Values estimated by a neural network for materials that may not exist (not simulated directly):

monoclinic AcBO3 [P21/m], fluorine at the oxygen position (F_O)
functional: ML-r²SCAN with HSE06 band edges
remark: further charges may be stable
transition level ε(+/0) measured from the VBM: 4.66 eV

β-Ga0.5Al1.5O3/β-In0.5Al1.5O3 heterojunction on β-Al1.25Ga0.75O3(−201)
functional: an ML model of a dielectric-dependent hybrid + spin-orbit coupling
remark: this method failed a lab check
band offset CBM(β-Al1.5In0.5O3) − CBM(β-Al1.5Ga0.5O3): -0.40 eV

triclinic CsYCuCl6 [P1]
functional: ML-r²SCAN+rVV10
formation energy per atom: -2.00 eV/atom

rhombohedral Ga3SbSe3 [R3m], (11-20) slab
functional: ML-r²SCAN+rVV10
E_surf: 0.56 J m-2

rhombohedral Mg3Mn2B10 [R-3m]
functional: ML-DFT (r2SCAN)
shear modulus of elasticity: 158 GPa

orthorhombic Nb4AlCuC [Pmma]
functional: ML-DFT (r2SCAN)
intraband plasma frequency: 2.79 eV

monoclinic Sc2Zn3Cd3As6 [P21], (101) slab
functional: ML-DFT (r2SCAN)
E_surf: 0.54 J m-2

Hg0.25Zn0.625Cd0.125S/MgS on GaAs(110)
functional: ML-HSE06 + spin-orbit coupling
remark: this method failed a lab check
band offset CBM(MgS) − CBM(Hg0.25Zn0.625Cd0.125S): 1.34 eV